Properties predicted by machine learning for known or invented materials

Compound; Method; Remark; Electron barrier [eV]
PdGa deposited on SiGe (001); ML-r2SCAN with HSE06 band edges; this method failed a lab check; 0.8
Ru2P deposited on AlN (000-1); ML-r2SCAN with HSE06 band edges; this method failed a lab check; 2.6
LaPd5 deposited on N-terminated diamond (111); ML-r2SCAN with HSE06 band edges; this method failed a lab check; 0.9
Mg3La deposited on AlGaAs2 (001); ML-r2SCAN with HSE06 band edges; this method failed a lab check; 0.6
Ti3Cu4 deposited on AlSb (001); ML-r2SCAN with HSE06 band edges; this method failed a lab check; 0.9
Ni3Si on 4H-SiC(000-1); ML-r2SCAN with HSE06 band edges; this method failed a lab check; 1.2
Ni4B3 deposited on H-terminated diamond (001); ML-r2SCAN with HSE06 band edges; this method failed a lab check; 4.9
ZrGa deposited on AlAs (001); ML-r2SCAN with HSE06 band edges; this method failed a lab check; 0.7
Ir2Si deposited on BeTe (110); ML-r2SCAN with HSE06 band edges; this method failed a lab check; 1.7
ZrBi on Si(001), with segregated Cl; ML-r2SCAN with HSE06 band edges; this method failed a lab check; 0.3
TiAl3 deposited on diamond (001); ML-r2SCAN with HSE06 band edges; this method failed a lab check; 4.0
ScAg4 deposited on H-terminated diamond (111); ML-r2SCAN with HSE06 band edges; this method failed a lab check; 4.6